Machine-learning estimates, not calculations

{"formula": "Bi(0001) on HfGeO4(001) (scheelite structure)", "xc": "surrogate r2SCAN+rVV10", "remark": "this method failed a lab check: a work of adhesion's change between two substrates", "interfacial work of separation [J m-2]": 0.28}
{"formula": "ScGe(111) on top of NaI(100)", "xc": "surrogate r2SCAN+rVV10", "remark": "this method failed a lab check: work of separation", "interfacial work of separation [J m-2]": 0.44}
{"formula": "NbP(101) on top of Cu(110)", "xc": "surrogate r2SCAN+rVV10", "interfacial work of separation [J m-2]": 3.13}
{"formula": "Y2C(10-14) on top of SrTa2O6(001)", "xc": "surrogate r2SCAN+rVV10", "remark": "this method failed a lab check: work of separation", "interfacial work of separation [J m-2]": 1.93}
{"formula": "Pm-3m Ti3InN(100) on P4/nmm LaOF(100)", "xc": "surrogate r2SCAN+rVV10", "remark": "this method failed a lab check: work of separation", "interfacial work of separation [J m-2]": 1.27}
{"formula": "Ag(001) on N-ended Ti3AlN(111) (antiperovskite structure)", "xc": "surrogate r2SCAN+rVV10", "remark": "this method has passed no lab check, and failed one on pairs that react", "interfacial work of separation [J m-2]": 1.91}
{"formula": "TaB2(10-12) on top of NdCd(100)", "xc": "surrogate r2SCAN+rVV10", "interfacial work of separation [J m-2]": 3.36}
{"formula": "Ni3P(110) on top of BaNb4O6(001)", "xc": "surrogate r2SCAN+rVV10", "interfacial work of separation [J m-2]": 1.56}
{"formula": "SrHg(100) on top of cubic TaN(100)", "xc": "surrogate r2SCAN+rVV10", "interfacial work of separation [J m-2]": 1.22}
{"formula": "NbB2(10-11) on top of LiI(110)", "xc": "surrogate r2SCAN+rVV10", "remark": "this method failed a lab check: work of separation", "interfacial work of separation [J m-2]": 0.61}
{"formula": "Cmcm HfSi2(010) on P42/nmc HfO2(100)", "xc": "surrogate r2SCAN+rVV10", "remark": "this method failed a lab check: work of separation", "interfacial work of separation [J m-2]": 1.91}
{"formula": "TaNi2(001) on top of LaCu2(10-11)", "xc": "surrogate r2SCAN+rVV10", "interfacial work of separation [J m-2]": 3.23}
{"formula": "Na(110) on top of LiPd(10-11)", "xc": "surrogate r2SCAN+rVV10", "interfacial work of separation [J m-2]": 1.02}
{"formula": "R-3m RbTbSe2(10-11) on I4/mmm La2O2Te(102)", "xc": "surrogate r2SCAN+rVV10", "interfacial work of separation [J m-2]": 0.69}
{"formula": "VN(100) on top of MoP2(111)", "xc": "surrogate r2SCAN+rVV10", "interfacial work of separation [J m-2]": 1.73}
{"formula": "Ta5N6(0001) on top of Ru(0001)", "xc": "surrogate r2SCAN+rVV10", "interfacial work of separation [J m-2]": 2.82}
{"formula": "TaAs2(10-1) on top of Cd(0001)", "xc": "surrogate r2SCAN+rVV10", "interfacial work of separation [J m-2]": 0.9}
{"formula": "Ti6O(10-10) on top of TiAl3(101)", "xc": "surrogate r2SCAN+rVV10", "interfacial work of separation [J m-2]": 3.61}
{"formula": "Ir(001)/Ga2O3(0001) (corundum type)", "xc": "surrogate r2SCAN+rVV10", "remark": "this method failed a lab check: a work of adhesion's change between two substrates", "interfacial work of separation [J m-2]": 1.39}
{"formula": "Bi2Se3(0001) on top of Sb2Te2Se(0001)", "xc": "surrogate r2SCAN+rVV10", "interfacial work of separation [J m-2]": 0.32}
{"formula": "Be(0001)/δ-MoN-type MoN(0001)", "xc": "surrogate r2SCAN+rVV10", "remark": "this method has passed no lab check, and failed one on pairs that react", "interfacial work of separation [J m-2]": 3.68}
{"formula": "Cu2SnTe3(010) on top of W5Si3(110)", "xc": "surrogate r2SCAN+rVV10", "interfacial work of separation [J m-2]": 2.26}
{"formula": "Pd3Sn(111) on top of RbNdSe2(10-14)", "xc": "surrogate r2SCAN+rVV10", "remark": "this method failed a lab check: work of separation", "interfacial work of separation [J m-2]": 0.87}
{"formula": "Pm-3m MgPd(110) on I41/amd Mo2N(001)", "xc": "surrogate r2SCAN+rVV10", "interfacial work of separation [J m-2]": 2.63}
{"formula": "P4/mmm TaRu(101) on Cmcm Hf3AlN(001)", "xc": "surrogate r2SCAN+rVV10", "interfacial work of separation [J m-2]": 4.03}
{"formula": "ScGe(001) on top of Dy2O2Te(101)", "xc": "surrogate r2SCAN+rVV10", "remark": "this method failed a lab check: work of separation", "interfacial work of separation [J m-2]": 1.15}
{"formula": "YOF(01-12) on top of MoSe2(0001)", "xc": "surrogate r2SCAN+rVV10", "interfacial work of separation [J m-2]": 0.37}
{"formula": "Ru(10-10) on top of NbRh3(100)", "xc": "surrogate r2SCAN+rVV10", "interfacial work of separation [J m-2]": 5.81}
{"formula": "AuSn4(010) on top of BP(100)", "xc": "surrogate r2SCAN+rVV10", "remark": "this method failed a lab check: work of separation", "interfacial work of separation [J m-2]": 1.89}
{"formula": "TiSb2(110) on top of Dy(0001)", "xc": "surrogate r2SCAN+rVV10", "interfacial work of separation [J m-2]": 2.49}
{"formula": "P6/mmm TaB2(10-11) on Fm-3m Xe(110)", "xc": "surrogate r2SCAN+rVV10", "remark": "this method failed a lab check: work of separation", "interfacial work of separation [J m-2]": 0.22}
{"formula": "Cr(110)/W5Si3-type W5Si3(101)", "xc": "surrogate r2SCAN+rVV10", "remark": "this method has passed no lab check, and failed one on pairs that react", "interfacial work of separation [J m-2]": 3.96}